Surrogate-model predictions for real and hypothetical materials (not calculations)

ML-r2SCAN gives Sc3Se2Te in Immm a reflectance (dip in reflectance) of 10.1 %. ML-HSE06 gives O2Sb2Te in R3m a predicted least direct gap with spin-orbit coupling of 1.14 eV.